Learned estimates of DFT results for possibly hypothetical materials (not simulated directly):

At the ML-r2SCAN+rVV10 level, Sr2LaIrBi (space group P4/mmm) shows a volume of 32.5 Å3/atom.
At the ML-r2SCAN+rVV10 level, Y4NGe3 (space group No. 65) shows an imaginary part of the interband dielectric function at 0.75 eV of 20.5.
At the ML-r2SCAN level, ZrCoCuAl (space group No. 119) shows an imaginary part of the interband dielectric function at 1.25 eV of 28.5.
According to ML-r2SCAN, La18Ga4Ge6Ir4Ru3 (space group P4/mmm) has a C33 of 111 GPa.
According to ML-r2SCAN + spin-orbit coupling, Sb2O3 (space group No. 14) has a valence-band spin-splitting strength αv of 0.0000 eV Å.
According to ML-r2SCAN+rVV10, Ba2Pd2GaZr (space group Ibam) has a volume-specific absorption cross-section σ_abs/V of a small sphere in H₂O (400–700 nm) of 21.7 μm²/μm³.
At the ML-r2SCAN+rVV10 level, AlV2Te4 (space group No. 2) shows a maximum local moment m_max of 2.28 μ_B.
At the ML-r2SCAN level, SrNiCu11 (space group No. 12) shows an imaginary part of the interband dielectric function at 1.25 eV of 26.6.
According to ML-r2SCAN with HSE06 band edges, a film of Pd3Pb on BeTe(001) (remark: this method failed a lab check) has a p-type Schottky barrier height of 0.53 eV.
At the ML-r2SCAN+rVV10 level, K2Na4O3 (space group No. 2) shows a vibrational Helmholtz energy A_vib at 298 K of -2 meV/atom.
According to ML-r2SCAN + spin-orbit coupling, Cu2WSe3 (space group Cmc21) has a conduction-band spin-splitting coefficient α of 0.3574 eV Å.
At the ML-r2SCAN level, Ca4La2Co4Ge13Au (space group No. 12) shows a formation energy with SOC of -0.50 eV/atom.